Approximate values from a learned model (not calculations).

We ran ML-r2SCAN + SOC on monoclinic AlCsHO10P3 [P2/c, No. 13] and found that its valence-band spin-splitting strength αv is 0.0000 eV Å.